Approximate values from a learned model for materials that may not exist

[ML-DFT-r2SCAN] amorphous Si74Ta21Al5 oxynitride with 37% N (remark: a learned potential made the glass): ΔE_f = -2.13 eV/atom
[ML-DFT-HSE06] GaGeSbO6 (P42nm): estimated band gap E_g = 3.36 eV
[ML-DFT-r2SCAN] rhodium containing dissolved palladium at 600 kelvin: grain boundary segregation free energy = -0.24 eV
[ML-DFT-r2SCAN] GeO₂ (germanium dioxide) (P2₁/c), In-on-Ge substitution (remark: further charges may be stable): (0/−) acceptor level above the valence band = 0.89 eV
[ML-DFT-r2SCAN] Sr2N2S (I41/amd): κ_L (avg., isotopically pure, 300 K, r2SCAN-BTE) = 3.11 W/m-K
[ML-r2SCAN+rVV10 with HSE06 band edges] CuPd(110) on La2SiO5(100) (X1 oxyorthosilicate structure): electron barrier height = 3.20 eV
[ML-DFT-r2SCAN] Si₂WZn (P4/mmm): plasma energy ħω_p = 4.74 eV
[ML-r2SCAN+rVV10] (11̄0)-oriented C₁₄H₁₄Br₄O₅ surface (P1̄), from the bulk band edges: ionisation energy = 5.75 eV
[ML-r2SCAN+rVV10] α-Pt₂Si(101) on a rhombohedral InGaZnO₄(112̄0) substrate (remark: this method failed a lab check): interface separation energy = 1.25 J/m²
[ML-r2SCAN and r2SCAN+rVV10] Ca₃MgSe₄ (Cmmm): static dielectric constant κ = 13.4
[ML-r2SCAN+U] (110)-oriented YGeO₃ surface (P4₁2₁2): ionisation energy = 5.71 eV
[ML-HSE06 with spin–orbit coupling] Si/Ge₀.₂₅Si₀.₇₅ heterostructure, pseudomorphic on Ge(110) (remark: this method failed a lab check): valence-band edge of Si above that of Si₀.₇₅Ge₀.₂₅ = -0.12 eV
[ML-r2SCAN+rVV10] CdIn₂I₂Cl₂ (C2/m) (remark: without LO-TO splitting): highest phonon wavenumber at q = 0 (without LO–TO splitting) = 210 1/cm
[ML-DFT-r2SCAN] Ru₃Ti₂B₂ (Cmmm) (remark: without LO-TO splitting): highest phonon wavenumber at q = 0 (without LO–TO splitting) = 748 1/cm
[ML-r2SCAN+U] Si₂SnH₉ (C2/m): CBM effective mass = 0.73 m0
[ML-r2SCAN with hybrid band edges] a-Al₀.₇Ga₀.₃O₁.₅ deposited on Si (remark: a learned potential made the glass; this method failed a lab check): conduction band offset (CBO, Al₀.₇Ga₀.₃O₁.₅ minus Si) = 0.68 eV
[ML-r2SCAN+rVV10 with HSE06 band edges] film of trigonal HfS₂(0001) on cubic MgAl₂O₄(100): valence-band edge of HfS₂ above that of MgAl₂O₄ = 2.77 eV
[ML-r2SCAN+rVV10] BeSiSb₂ (I4̄2d): compression modulus = 65 GPa
[ML-DFT-r2SCAN] SmAgUO₅ (P2₁2₁2₁) (remark: without LO-TO splitting): highest phonon wavenumber at q = 0 (without LO–TO splitting) = 748 1/cm
[ML-DFT-r2SCAN] Re₇Sc (Cm): α_V/3 at room temperature = 5.2 ppm/°C
[ML-DFT-HSE06] SrCa₂O₃ (P3̄m1), N-on-O substitution (remark: further charges may be stable): (+/0) donor level above the valence band = 1.11 eV
[ML-DFT-r2SCAN] Tl₃BeF₅ (Pm): CBM effective mass = 0.69 m0
[ML-r2SCAN with HSE06 band edges] Hg₂GeO₄ (I4/mmm), Nb-on-Hg substitution, under the most favorable growth conditions for the defect (remark: further charges may be stable): energy of defect formation with the Fermi level at the gap centre = 0.42 eV
[ML-DFT-r2SCAN] a-Si₀.₅₆Ta₀.₃₅Y₀.₀₉O₂.₁₃ (remark: a learned potential made the glass): ΔE_f = -3.00 eV/atom